Values estimated by a neural network for possibly hypothetical materials (not calculations):

Formula & Space group & Case & Theory & Remark & Result \\
\hline
amorphous SiO2/HfO2 stack with an oxide layer whose cations are 50% aluminum and 50% lanthanum & - & - & ML-DFT (r2SCAN) & a learned potential made the glass; this method failed a lab check; the HfO2 is largely crystalline & shift in threshold voltage -0.351 V \\
a-GaCaYOx (Ga:Ca:Y = 70:15:15) & - & - & ML-r2SCAN+rVV10 & a learned potential made the glass & formation energy -2.46 eV per atom \\
Cs2GeSTe2 & C2/m & sulfur-on-germanium antisite defect & ML-r2SCAN+rVV10 with HSE06 band edges & further charges may be stable & (0/-) CTL above the VBM 1.46 eV \\
Rh5Sb2Y2 & P4/mmm & - & ML-r2SCAN, quasi-harmonic to first order & - & direction-averaged linear expansion coefficient αL(300 K) computed with the r2SCAN functional 10.8 ×10⁻⁶ K⁻¹ \\
Al6Co11Pt18Ta3Ti22 & R3 & - & ML-DFT (r2SCAN) & - & shear modulus G 83 GPa \\
a-In–Ge–As–Te (47 at.% In, 14 at.% Ge, 29 at.% As and 10 at.% Te) & - & - & ML-r2SCAN+rVV10 & a learned potential made the glass & density 6.24 g cm⁻³ \\
H35C26BrN4 & Cc & - & ML-r2SCAN+rVV10 & - & CBM effective mass 9.9 mₑ \\
PdSe & P42/mbc & carriers: electrons & ML-HSE06 with spin-orbit coupling where it matters, over all directions & - & CBM effective mass 0.37 mₑ \\
AcIn2Ir2 & Imm2 & - & ML-DFT (r2SCAN) & - & predicted E_gap 0.00 eV \\
Co15FePtSc4 & I422 & - & ML-PBEsol with spin–orbit coupling & - & electrical resistivity at 300 K 39.5 uOhm cm \\
R32 Ni3Se2(10-11) on P63/mmc PtSn(10-10) & - & - & ML-r2SCAN+rVV10 & this method failed a lab check & work of separation 1.19 J/m2 \\
amorphous Al53Si29Hf18 oxide & - & - & ML-r2SCAN+rVV10 & a learned potential made the glass & density 4.18 g cm⁻³ \\
O-terminated diamond(110)/TiSi interface & - & - & ML-DFT (r2SCAN) & - & specific interfacial energy -3.30 J/m2 \\
As4InK(201) & Pnma & - & ML-r2SCAN+rVV10 & - & surface energy γ 0.62 J/m2 \\
NiSc3Si3 & Pnma & paired Ni-on-Si and Si-on-Ni antisites, charge: 0 & ML-DFT (r2SCAN) & - & close anti-site pair energy 1.47 eV \\
Al2BePo4 & I-4 & niobium-for-polonium substitution & ML-r2SCAN with HSE06 band edges & further charges may be stable & (+/0) CTL above the VBM 0.29 eV \\